Machine-learning estimates, not calculations

ML-r2SCAN+rVV10 predicts that P (010) with a SrCaGe (100) overlayer has a work of interfacial separation of 0.9 J m⁻². ML-r2SCAN+rVV10 gives Si (100) with a K2HgO2 (001) overlayer a work of interfacial separation of 2.7 J m⁻². ML-r2SCAN+rVV10 gives HfGeTe4 (010) with a NaCl (110) overlayer a work of interfacial separation of 0.2 J m⁻². ML-r2SCAN+rVV10 gives AgLaOS (001) with a SrTl (100) overlayer (remark: this method failed a lab check: work of separation) a work of interfacial separation of 2.3 J m⁻². ML-r2SCAN+rVV10 predicts that Mn5Ge3 (10-10) with a Ti5Si3 (10-10) overlayer has a work of interfacial separation of 4 J m⁻². ML-r2SCAN+rVV10 predicts that cubic CdSe (110) with a BaHBr (001) overlayer has a work of interfacial separation of 0.2 J m⁻². ML-r2SCAN+rVV10 predicts that Sr(111) on BiOCl(001) (matlockite structure) (remark: this method failed a lab check: a work of adhesion's change between two substrates) has a work of separation (WoS) of 0.8 J m⁻². ML-r2SCAN+rVV10 predicts that W2C (010) with a CoB (001) overlayer has a work of interfacial separation of 5.2 J m⁻². ML-r2SCAN+rVV10 gives BaAgSb (0001) with a GeSb2Te4 (0001) overlayer a work of interfacial separation of 0.5 J m⁻². ML-r2SCAN+rVV10 predicts that Ru(0001) on BaWO4(001) (scheelite structure) (remark: this method failed a lab check: a work of adhesion's change between two substrates) has a work of separation (WoS) of 0.9 J m⁻². ML-r2SCAN+rVV10 gives Fm-3m Rh(111) on Im-3m K(110) a work of interfacial separation of 1.3 J m⁻². ML-r2SCAN+rVV10 gives Fm-3m K2S(111) on R-3m NiCl2(0001) a work of interfacial separation of 0.2 J m⁻². ML-r2SCAN+rVV10 gives SnO2 (110) covered by CoAl (110) (remark: this method failed a lab check: a work of adhesion's change between two substrates) a work of separation (WoS) of 2.1 J m⁻². ML-r2SCAN+rVV10 gives Pm-3m VRh3(100) on Immm K2PtS2(011) (remark: this method failed a lab check: work of separation) a work of interfacial separation of 1.3 J m⁻². ML-r2SCAN+rVV10 gives Na2Se (110) with an AgInO2 (01-12) overlayer a work of interfacial separation of 0.9 J m⁻². ML-r2SCAN+rVV10 predicts that TiN (100) with a Hf3AlN (021) overlayer has a work of interfacial separation of 2.8 J m⁻². ML-r2SCAN+rVV10 predicts that Sr2Ge (001) with a tetragonal YSi2 (001) overlayer (remark: this method failed a lab check: work of separation) has a work of interfacial separation of 1.4 J m⁻². ML-r2SCAN+rVV10 gives Pm-3m LaPb3(110) on Pm-3m TlBr(110) (remark: this method failed a lab check: work of separation) a work of interfacial separation of 0.9 J m⁻². ML-r2SCAN+rVV10 gives V3Sb (111) with a Cu (111) overlayer a work of interfacial separation of 3.1 J m⁻². ML-r2SCAN+rVV10 predicts that Ga2AsP (112) [zincblende (110)] with a Mo5Si3 (110) overlayer (remark: this method failed a lab check: work of separation) has a work of interfacial separation of 2.3 J m⁻². ML-r2SCAN+rVV10 gives P3121 GeO2(10-10) on R-3m RbLuO2(0001) a work of interfacial separation of 1 J m⁻². ML-r2SCAN+rVV10 predicts that I4/m Zr5Te4(110) on Pm-3m TiIr3(100) has a work of interfacial separation of 2.7 J m⁻². ML-r2SCAN+rVV10 predicts that SiO2 (001) [P41212] with a NiSb2 (010) overlayer (remark: this method failed a lab check: work of separation) has a work of interfacial separation of 1 J m⁻². ML-r2SCAN+rVV10 gives ScVO4 (100) with a CaSnF6 (01-12) overlayer a work of interfacial separation of 1 J m⁻².